The following values are all machine-learning estimates of the named functional's results, rather than calculations or measurements. Some random noise has been added.

Here the pair binding strength (energy by which the neutral pair lies below its separate neutral constituents) for the first-neighbour pair formed by Co occupying one Si site and C substituting for Ge in SiGe, ordered as zinc blende (the real alloy is random) is given by ML-HSE06 as 0.69 eV.
Using ML-HSE06, we find that the defect-pair binding energy for interstitial W and the Al interstitial side by side in silicon (remark: all defects neutral) is 0.9 eV.
Q: What is the ML-HSE06 defect binding energy (pair and separate parts all uncharged, positive means bound) for P substituting for Si and Li substituting for Si side by side in SiGe? A: about 1.6 eV.
Going by ML-HSE06, the complex binding energy (sum of the two neutral formation energies minus that of the neutral pair) for a single Li interstitial next to the Ag_i defect in SiGe should be 0.7 eV.
The binding energy (energy released when two neutral defects form a neutral pair) for Li on the Ge sublattice in the first coordination shell of Li at an interstitial site in SiGe (F-43m), according to ML-HSE06, is 1.67 eV.
For Nb substituting for Si and Y substituting for Ge in adjacent positions in the SiGe lattice, ML-HSE06 gives the neutral complex binding energy as 3.8 eV.
The ML-HSE06 binding energy (neutral pair relative to its separate neutral parts, positive if bound) for one W atom in an interstitial position paired with substitutional Ag on the Ge site at nearest-neighbour distance in germanium is about 2.0 eV.
We report the ML-HSE06 neutral-interstitial binding energy for the NV cluster in Ge (Fd-3m) after capturing an interstitial Zn atom as 4.5 eV.
What does ML-HSE06 give for the incremental binding energy (separate cluster and interstitial minus the combined complex, all neutral) of one Zr atom in an interstitial position bound to a dopant-vacancy complex of composition P2V in silicon? 2.9 eV.
